Surrogate-model predictions

Within ML-predicted r2SCAN+rVV10, Fm-3m Au(110) on F-43m InAs(110) (remark: this method failed a lab check: work of separation) is found to have a work per unit area to separate the interface into two free surfaces of 1.42 J/m².
Within ML-predicted r2SCAN+rVV10, P63/mmc WS2(0001) with a P4/nmm CaHBr(001) overlayer is found to have a work per unit area to separate the interface into two free surfaces of 0.23 J/m².
I4mm Pb2ZrTiO6(110) [perovskite (100)] with an Im-3m Ta(110) overlayer was studied in ML-predicted r2SCAN+rVV10 (remark: this method failed a lab check: work of separation), where its work per unit area to separate the interface into two free surfaces equals 2.31 J/m².
Within ML-predicted r2SCAN+rVV10, P-3m1 ZrS2(0001) with an Imm2 Cu2SnTe3(101) overlayer (remark: this method failed a lab check: work of separation) is found to have a work per unit area to separate the interface into two free surfaces of 0.39 J/m².
P-3m1 Sm2O2Se(01-11) with an I4/mmm Pt2Si(100) overlayer was studied in ML-predicted r2SCAN+rVV10 (remark: this method failed a lab check: work of separation), where its work per unit area to separate the interface into two free surfaces equals 1.12 J/m².
Within ML-predicted r2SCAN+rVV10, I-42d CuGaS2(110) with a P6/mmm YGa2(0001) overlayer (remark: this method failed a lab check: work of separation) is found to have a work per unit area to separate the interface into two free surfaces of 2.31 J/m².
R-3m Ca2AsI(0001) with an I4/mmm VNi3(112) overlayer was studied in ML-predicted r2SCAN+rVV10 (remark: this method failed a lab check: work of separation), where its work per unit area to separate the interface into two free surfaces equals 0.66 J/m².
Within ML-predicted r2SCAN+rVV10, P31c Ge3N4(10-10) with a Pm-3m ScAl3(100) overlayer (remark: this method failed a lab check: work of separation) is found to have a work per unit area to separate the interface into two free surfaces of 2.64 J/m².
Within ML-predicted r2SCAN+rVV10, P63/mmc Nb2GaC(0001) on P21/c MoO2(010) is found to have a work per unit area to separate the interface into two free surfaces of 3.69 J/m².
Within ML-predicted r2SCAN+rVV10, Sr(111) on B-ended NbB2(0001) (aluminium diboride structure) (remark: this method has passed no lab check, and failed one on pairs that react) is found to have a reversible work per unit area to separate the interface into two free surfaces of 2.82 J/m².
I41/amd ZrSiO4(100) on P-3m1 Nd2O2S(0001) was studied in ML-predicted r2SCAN+rVV10, where its work per unit area to separate the interface into two free surfaces equals 1.37 J/m².
P63mc InN(11-20) with a R-3 CaSnO3(01-12) overlayer was studied in ML-predicted r2SCAN+rVV10, where its work per unit area to separate the interface into two free surfaces equals 2.31 J/m².